Neural-network predictions for materials that may not exist (not calculations):

Al3Tc5 [Cm] | ML-r2SCAN | bulk elastic modulus 233 GPa
amorphous Si84Mo16 oxide | ML-r²SCAN+rVV10 (remark: a learned potential made the glass) | Young's modulus E 60 GPa
P3121 GeO2(10-10) on R-3 CaPdF6(01-12) | ML-r²SCAN+rVV10 with HSE06 band edges | Ev(GeO2) - Ev(CaPdF6) 0.60 eV
Y on BAs(001) | ML-r2SCAN | interface energy E_int -2.08 J/m^2
As2BiY4 [Cmcm], Bi and Y on each other's sites, charge: 0 | ML-r²SCAN+rVV10 | swap energy ΔE_swap for two nearby atoms 4.80 eV
BaAg2SiTe3S [Imm2] | ML-r²SCAN+rVV10 | CBM effective mass 0.32 m₀
CrAu2 [P6/mmm], (0001) surface | ML-r2SCAN | vacuum work function 4.44 eV
NNaO3 [R3c], neutral oxygen monovacancy, O-rich | ML-r2SCAN | defect formation enthalpy ΔHf 1.26 eV
amorphous As69Al24Y7 oxynitride with 24% N | ML-r2SCAN (remark: a learned potential made the glass) | formation energy per atom -1.90 eV/atom
amorphous B10Co72Cu10Fe8 | ML-r2SCAN (remark: a learned potential made the glass) | formation energy per atom 0.10 eV/atom
BaGa2Se4 [Cccm], hydrogen interstitial defect | ML-HSE06 (remark: further charges may be stable) | (0/−) defect level above the top of the valence band 1.87 eV
BaSe3SnSr [Pnma] | ML-r²SCAN+rVV10 | ΔEf -1.73 eV/atom
amorphous In40Ge3Se57 | ML-r²SCAN with HSE06's shift (remark: a learned potential made the glass; this method failed a lab check) | predicted Tauc bandgap Eg 1.14 eV
AsMg3Sb [Pmmn] | ML-r²SCAN+rVV10 | CBM effective mass 0.32 m₀
MgNiVH(PH4)2 [P-1] | ML-r²SCAN+U | CBM effective mass 1.97 m₀
Ga2Na4S5 [R3], (01-12) facet | ML-r2SCAN | surface energy σ 0.38 J/m^2
PMg4Ru2H13 [P63/mmc] | ML-r2SCAN | CBM effective mass 0.83 m₀
CuVO4 [Imma] | ML-r²SCAN+U | G-modulus 51 GPa
B4Cr2Nb [Immm] | ML-r2SCAN | G-modulus 215 GPa
Ga2HLiO3 [Immm], (011) facet, from the bulk band edges | ML-HSE06 | ionisation energy 7.32 eV
Li3Ga3Te2S4 [I-42d], Te on Ga's site | ML-HSE06 (remark: further charges may be stable) | (+/0) defect level above the top of the valence band 1.29 eV
YInO3/AgNbO3 interface grown on SrTiO3(001) | an ML model of a dielectric-dependent hybrid + SOC (remark: this method failed a lab check) | Ev(YInO3) - Ev(AgNbO3) -0.69 eV
YHfRhIr [F-43m] | ML-r2SCAN | plasma energy ħω_p 5.67 eV
amorphous Si74Al21Y5 oxide | ML-HSE06 (remark: a learned potential made the glass) | predicted gap with tail states 5.98 eV